RaB2S4 [R-3c] (300 K) was studied in ML-DFT-r2SCAN, where its κ_L (isotopically pure) equals 0.83 W m-1 K-1.